| crystal | space group | functional | remark | estimated band gap Eg [eV] |
|---|---|---|---|---|
| Zn2InB3C16N16 | #156 | ML-HSE06+D3 | - | 6.71 |
| AlHTe | I212121 | ML-hybrid DFT (HSE06) | - | 2.67 |
| NpBr2Cl3 | #47 | ML-hybrid DFT (HSE06) | - | 1.94 |
| AlIn2AgO5 | #187 | ML-G0W0 with spin-orbit coupling | - | 2.47 |
| C22H14Hg4O4 | #2 | ML-hybrid DFT (HSE06) | - | 3.14 |
| Li5V(GaO4)2F2 | P212121 | ML-hybrid DFT (HSE06) | - | 4.30 |
| U5Sc6Se3S4 | #166 | ML-hybrid DFT (HSE06) | - | 0.00 |
| W8Mn6BiCeO32 | #8 | ML-hybrid DFT (HSE06) | - | 2.19 |
| V3ZrC4N8 | #187 | ML-hybrid DFT (HSE06) | - | 0.00 |
| Ba2YWO6 | Amm2 | ML-hybrid DFT (HSE06) | - | 0.93 |
| Zn7MgCu16Si8S32 | #15 | an ML model of an optimally tuned hybrid with spin-orbit coupling | - | 2.88 |
| LiScMgTe3 | P6322 | ML-hybrid DFT (HSE06) | - | 1.48 |
| Cr5Te5S3O2 | #9 | ML-hybrid DFT (HSE06) | - | 0.00 |
| TaDyCa2O6 | #14 | ML-hybrid DFT (HSE06) | 4f levels left out | 5.66 |
| Zn7Be8RhS16 | P2/m | an ML model of an optimally tuned hybrid with spin-orbit coupling | - | 2.15 |
| Ca3Al3GeTaO12 | #206 | ML-hybrid DFT (HSE06) | - | 5.45 |
| BiSbSe2S | #12 | ML-hybrid DFT (HSE06) | - | 1.17 |
| Sc6Te3IrAuSe8 | #2 | ML-hybrid DFT (HSE06) | - | 0.94 |
| Nd5Bi4Te | I4/m | ML-hybrid DFT (HSE06) | 4f levels left out | 0.00 |
| magnesium selenide (MgSe) | #136 | ML-DD-RSH-CAM | - | 4.55 |
| In2Al2Sc2Ca11Si2S24 | #15 | ML-hybrid DFT (HSE06) | - | 3.11 |
| Pb4BiV6Nb2Mn2O24 | #2 | ML-hybrid DFT (HSE06) | - | 2.44 |
| Hf10H13Cl2PO4 | #2 | ML-hybrid DFT (HSE06) | - | 0.00 |
| Be4Ge3Si | #6 | ML-hybrid DFT (HSE06) | - | 0.00 |